Sr3MgSb2 (Cmmm, #65) was studied in ML-DFT-r2SCAN, where its lowest plasmon equals 10.9 eV.